Machine-learning estimates, not calculations

- HfZrO4 (Pc), Cd_Hf–Li_Hf center, an ordered alloy: ML-predicted DFT-HSE06 pairing energy for EF = Ev + Eg/2 (positive if bound) -0.7 eV
- InP, Vac_P–Ni_i center: estimated DFT-HSE06 pairing energy for neutral defects (positive if bound) 1.02 eV